## ScRh2 [P-3m1]
ML-r2SCAN results
plasma frequency: 4.03 eV

## LaNiRhSn2 [P4/nmm]
ML-r2SCAN results
plasma frequency: 3.78 eV

## CaIrZnGa [C2/m]
ML-r2SCAN results
plasma frequency: 4.10 eV

## Ca4Rh5SnP6 [Immm]
ML-r2SCAN results
plasma frequency: 2.85 eV

## ZrNiIrSi [F-43m]
ML-r2SCAN results
plasma frequency: 3.25 eV

## Sr2Ag7In [P-4m2]
ML-r2SCAN results
plasma frequency: 4.94 eV

## LaCuBiPO2 [P4/mmm]
ML-r2SCAN results
plasma frequency: 2.82 eV

## Ca2PtIn3 [P63/mmc]
ML-r2SCAN results
plasma frequency: 3.65 eV